formula & symmetry & case & method & remark & result \\
\hline
Sr$_{0.5}$Ca$_{0.5}$TiO$_3$/KTa$_{0.25}$Nb$_{0.75}$O$_3$ grown on Sr$_{0.5}$Pb$_{0.5}$SnO$_3$(001) & - & - & an ML model of a dielectric-dependent hybrid + spin-orbit coupling & this method failed a lab check & hole barrier from the first layer into the second 0.12 eV \\
Bi4Se5S & P21/m & - & ML-r2SCAN+rVV10 & - & electron effective mass 0.275 m_e \\
solid solution of fluorine in nickel at a temperature of 750 K & - & - & ML-DFT-r2SCAN & - & free energy of segregation to grain boundaries -1.43 eV \\
MnFe2BeN & P4/mmm & - & ML-DFT-r2SCAN & - & plasma frequency 3.53 eV \\
a-SiO$_2$/a-HfO$_2$ (oxide layer: 75% Li + 25% La) & - & - & ML-DFT-r2SCAN & a learned potential made the glass; this method failed a lab check; the HfO2 is largely crystalline & threshold shift -0.836 V \\
BaRuTeO$_6$ & P312 & - & ML-r2SCAN and HSE06 & - & static dielectric constant 10.7 \\
Pb2Sb2Si2O9 & C2/m & - & ML-DFT-r2SCAN & - & hole mass 1.88 m_e \\
Ni$_4$Rh$_4$Cu & I4mm & - & ML-DFT-r2SCAN & - & estimated band gap 0.00 eV \\
P6/mmm MgB$_2$ (10$\bar{1}$1) on Pnma CaH$_2$ (100) & - & - & ML-r2SCAN+rVV10 with HSE06 band edges & this method failed a lab check & electron barrier 1.21 eV \\
C$_{15}$H$_{15}$ITa$_2$O$_4$ & Cc & - & ML-r2SCAN+rVV10 & - & electron effective mass 9.3 m_e \\
amorphous B53Sr47 oxide & - & - & ML-DFT-r2SCAN & a learned potential made the glass & static dielectric constant 9.0 \\
CdSe/Ge grown on AlP$_{0.25}$Sb$_{0.75}$(110) & - & - & ML-HSE06 + spin-orbit coupling & this method failed a lab check & electron barrier from the first layer into the second -0.15 eV \\
UHf$_4$C$_5$ & R$\bar{3}$m & Hf$_{i}$ migration, path: the easiest & ML-r2SCAN on a learned potential's paths & - & migration barrier 1.40 eV \\
F$\bar{4}$3m ScNiSb (110)/I4/mmm Bi$_2$O$_2$Se (103) interface & - & - & ML-r2SCAN+rVV10 with HSE06 band edges & - & valence offset (film less substrate) 1.39 eV \\
P$_{0.03}$Te$_{0.08}$Se$_{0.89}$ glass & - & - & ML-DFT-r2SCAN & a learned potential made the glass & static dielectric constant 10.2 \\
Cs$_6$UO$_6$ & R$\bar{3}$ & - & ML-DFT-PBEsol & - & formation energy -1.95 eV/atom \\
Nb$_2$Al$_2$GaFe$_2$Pt$_9$ & P4/mmm & - & ML-DFT-r2SCAN & - & formation energy -0.71 eV/atom \\
HgIn$_2$Se$_2$Br$_3$ (1$\bar{1}$2) surface & P$\bar{1}$ & - & ML-r2SCAN+rVV10 & - & surface energy 0.23 J/m2 \\
Si/GaAs grown on GaAs(001) & - & - & ML-HSE06 + spin-orbit coupling & this method failed a lab check & hole barrier from the first layer into the second -0.09 eV \\
Si$_8$In$_2$Se (113) surface & P4/mmm & - & ML-DFT-r2SCAN & - & work function 4.54 eV \\
Li$_3$Cd$_2$RhO$_6$ & C2/m & - & ML-DFT-HSE06 & - & estimated band gap 0.89 eV \\
Ga$_2$Ag$_6$PN$_3$O$_{16}$ (11$\bar{2}$0) surface & R3m & from the bulk band edges & ML-DFT-HSE06 & - & ionization potential 6.82 eV \\
Hf & P6/mmm & dilute Fe impurity & ML-DFT-r2SCAN & - & heat of solution from its element 1.06 eV \\
solid solution of nickel in titanium at a temperature of 400 K & - & - & ML-DFT-r2SCAN & - & free energy of segregation to grain boundaries -0.63 eV \\